Fe5C (space group I4/m) / ML-r²SCAN / enthalpy of formation: 0.09 eV/atom